Calculated results with some random noise added

With approximate r2SCAN, we obtain for P(As) diffusing via V(As) in charge state +1 in BAs (F-43m) (zinc-blende) (remark: r2SCAN's barrier changed by +0.53 eV from the smaller supercell to the larger, so it may not be converged in the cell's size; The final single points moved r2SCAN's barrier by -0.16 eV, so it depends on the k-points, or on which electronic state a run finds; In r2SCAN the search met a form with two or more host atoms on other elements' sites, 4.3 eV under the path's top; In r2SCAN a state with 2 unpaired electrons is lower at the lowest form or the saddle, and no path was calculated in it) a kinetic barrier to long-range diffusion (in all three dimensions) of 5.64 eV.
Calculations on interstitial Au atoms carrying total charge +1 in bixbyite Y2O3 with approximate r2SCAN yield a diffusion barrier (in all three dimensions) of 1.12 eV.
With approximate r2SCAN, we obtain for Ca migration by the interstitial mechanism in GaP (F-43m) (zinc-blende, charge +2) a migration barrier (in all three dimensions) of 1.7 eV.
With approximate r2SCAN, we obtain for N atom at an interstitial site, q = -3 in θ-Al2O3 a migration barrier (along [0 1 0]) of 1.92 eV.
With approximate HSE06, we obtain for interstitial In atoms in the +3 charge state in MgO (Fm-3m) (rock-salt) (remark: In r2SCAN a form with the displaced host atom further from the guest, or the host further rearranged, lies up to 0.9 eV below the lowest compact form) a migration barrier (in all three dimensions) of 1.24 eV.